Neural-network predictions for materials that may not exist (not calculations):

crystal & method & remark & result \\
\hline
Nd0.8Ti0.2O1.6/GaN gate stack & ML-r2SCAN with hybrid band edges & a learned potential made the glass; this method failed a lab check; 4f levels left out & CBO (Nd0.8Ti0.2O1.6 − GaN) 1.6 eV \\
P21/c MoO2(10-1) on P-3m1 SrMg2As2(10-11) & ML-r2SCAN+rVV10 with HSE06 band edges & this method failed a lab check & n-SBH 1.8 eV \\